Surrogate-model predictions

Calculations on a defect pair of substitutional magnesium and an oxygen interstitial defect in silicon-I with ML-predicted HSE06 (remark: shallow levels aren't counted) yield a transition level above valence band (-1/-2) of 1.13 eV. Calculations on a defect pair of a niobium dopant on a hafnium site and a tellurium dopant on an oxygen site in monoclinic hafnia [P2₁/c] with ML-predicted HSE06 yield a binding energy (positive if they attract) (Nb_Hf(0) + Te_O(0) → Nb_Hf–Te_O(0)) of 0.61 eV. Calculations on Cl on Te's site next to Ga on Te's site in ZnTe [F-43m] with ML-estimated HSE06 (remark: shallow levels aren't counted) yield a transition level above valence band (+2/+1) of 0.01 eV. With ML-estimated HSE06, we obtain for a defect pair of a chlorine dopant on a carbon site and a sulfur dopant on a carbon site in 4H-silicon carbide a binding energy (positive if they attract) (Cl_C(+1) + S_C(+2) → Cl_C–S_C(+3)) of -0.5 eV. With surrogate HSE06, we obtain for a defect pair of a lanthanum dopant on a gallium site and a sulfur dopant on an antimony site in zinc-blende gallium antimonide [F4̄3m] a binding energy (positive if they attract) (La_Ga(0) + S_Sb(+1) → La_Ga–S_Sb(+1)) of 0.63 eV. Calculations on a defect pair of a tantalum dopant on a zirconium site and a beryllium interstitial defect in monoclinic zirconium dioxide with estimated HSE06 yield a binding energy (positive if they attract) (Ta_Zr(0) + Be_i(-2) → Ta_Zr–Be_i(-2)) of 0.48 eV. Calculations on As migration by the interstitial mechanism in GeO2 [P42/mnm] (rutile, charge -1) with ML-estimated r²SCAN yield a migration barrier of 1.03 eV. With ML-predicted HSE06, we obtain for a defect pair of a chlorine dopant on a sulfur site and a silicon dopant on a molybdenum site in molybdenite (molybdenum disulphide) [P6₃/mmc] a binding energy (positive if they attract) (Cl_S(+1) + Si_Mo(-1) → Cl_S–Si_Mo(0)) of 0.9 eV.